# Values estimated by a neural network (not simulated directly)

Within ML-DFT-HSE06, a Mg dopant on a Zr site in ZrS₂ [P3̄m1] (remark: further charges may be stable) is found to have a transition level above valence band (0/-1) of 0.22 eV.

A Co dopant on a N site in C₆H₇N₃OS [P1̄] was studied in ML-r2SCAN with HSE06 band edges (remark: further charges may be stable), where its transition level above valence band (0/-1) equals 2.51 eV.

The As self-interstitial in Al₂AsSb [P4̄m2] was studied in ML-r2SCAN with HSE06 band edges (remark: further charges may be stable), where its transition level above valence band (0/-1) equals 0.62 eV.

Within ML-r2SCAN with HSE06 band edges, a N dopant on a Se site in Cu₂SiSe₃ [Cc] (remark: further charges may be stable) is found to have a transition level above valence band (0/-1) of 0.04 eV.

Within ML-r2SCAN+rVV10 with HSE06 band edges, a S-on-Pt antisite in WPtS₄ [P6̄m2] (remark: further charges may be stable) is found to have a transition level above valence band (0/-1) of 1.11 eV.

A Mg dopant on a La site in LaCuOS [P4/nmm] was studied in ML-r2SCAN with HSE06 band edges (remark: further charges may be stable), where its transition level above valence band (0/-1) equals 0.04 eV.

Within ML-DFT-HSE06, a Mg dopant on an In site in In₇AlP₈ [F4̄3m] (remark: further charges may be stable) is found to have a transition level above valence band (0/-1) of 0.05 eV.

Within ML-DD-RSH-CAM, a Se-on-W antisite in WSe₂ [R3m] (remark: further charges may be stable) is found to have a transition level above valence band (0/-1) of 0.77 eV.